crystal  space group  case  functional  remark  result
AgBeVO4  P-1, no. 2  -  ML-HSE06  -  ΔE_f -2.07 eV atom⁻¹
Li6Sr2MgO6  R-3  -  ML-r2SCAN  -  modulus of rigidity (G) 61 GPa
Hg3Bi2P4  P1, no. 1  -  ML-r2SCAN  -  estimated bandgap 0.00 eV
HfC (100)/PtO2 (110) Schottky contact  -  -  ML-r2SCAN+rVV10 with HSE06 band edges  this method failed a lab check  Schottky barrier height for electrons 0.93 eV
Cs2HfBr6  Fm-3m  Te on Br's site  an ML model of the study of a defect (r2SCAN+rVV10, against HSE06's band edges)  further charges may be stable  energy of formation of the defect with the Fermi energy at the gap centre, in the growth limit that favours it 1.44 eV
LiBaCl3  Pnma, no. 62  -  ML-r2SCAN  -  clamped-ion permittivity ε_∞ computed with the r2SCAN functional 3.03
Zn8B4TaSb3N16  P-1  (11-2) surface  ML-r2SCAN  -  surface energy γ 1.15 J/m²
Lu2O2Te  P-3m1, no. 164  -  ML-r2SCAN  without LO-TO splitting  top zone-centre optical mode 467 1/cm
CaVSbO6  P-31c, no. 163  -  ML-r2SCAN  -  bulk modulus K 112 GPa
Tm2Zr2O7  Fd-3m, no. 227  -  ML-r2SCAN  without LO-TO splitting  top zone-centre optical mode 789 1/cm
BaMg3S2O2  P212121  -  ML-r2SCAN+U and HSE06  -  low-frequency dielectric constant 11.0
Lu3Au3Bi4  I-43d, no. 220  -  ML-r2SCAN, quasi-harmonic to first order  -  r²SCAN orientation-averaged coefficient of linear thermal expansion at 300 K 15.7 ppm/°C
TbMo2Ag4 (321)  I4/mmm, no. 139  -  ML-r2SCAN  -  surface energy γ 1.48 J/m²
ordered Hg0.5Cd0.5Te  P3m1, no. 156  Li dopant on a Cd site (Li_Cd), at the allowed chemical potentials that minimize its formation energy  ML-r2SCAN+rVV10 with HSE06 band edges  further charges may be stable  defect formation energy at mid-gap 0.25 eV
Ge5FeO6  C2/m  at 300 K  ML-r2SCAN+U  -  phonon thermal conductivity of the isotopically pure crystal 4.6 W/m·K
amorphous W52B27Ta13Si8  -  -  ML-r2SCAN  a learned potential made the glass  mass per unit volume 15.41 g cm⁻³
Pb2Ta2O7 (lead pyrotantalate)  C2/m, no. 12  -  ML-r2SCAN  -  optical permittivity ε_opt 4.52
amorphous Nb64Si26Ti10 oxide  -  -  ML-r2SCAN+rVV10  a learned potential made the glass  mass per unit volume 3.64 g cm⁻³
Ba3In2Te8P6  P-3m1  C on P's site  ML-HSE06  further charges may be stable  (0/-1) defect level above the top of the valence band 0.23 eV
a-Ti0.54As0.37S0.09  -  -  ML-r2SCAN with HSE06's shift  a learned potential made the glass; this method failed a lab check  estimated optical gap E_opt from Tauc extrapolation 2.71 eV
Zn2S3  I212121, no. 24  -  ML-r2SCAN+rVV10  -  modulus of rigidity (G) 26.1 GPa
KTbS2 (10-11)/Cu2CdSiSe4 (110) interface  -  -  ML-r2SCAN+rVV10 with HSE06 band edges  4f levels left out  band offset VBM(KTbS2) − VBM(Cu2CdSiSe4) -0.73 eV
monolayer MoTe2 supported on Ta (110)  -  -  ML-r2SCAN+rVV10  -  work per unit area to rigidly separate the interface 1.57 J/m²
CuZnTiO4  C2221  (010) surface  an ML model of the study of adsorption in HSE06+D4 (starting from r2SCAN's structures)  -  energy of adsorption of OH from the D4-corrected HSE06 hybrid functional 1.25 eV